ML-DFT-r2SCAN gives Cu3ZrP2 (space group C2/m) a magnetisation of 0.032 T.